Output of a DFT surrogate for known or invented materials

amorphous arsenic-selenium-sulfur (17 at.% As, 71 at.% Se and 12 at.% S); an ML model of a learned potential; mass density: 3.90 g cm⁻³
a-Si16.1La10.2Ti8.8O65; an ML model of a learned potential; mass density: 4.02 g cm⁻³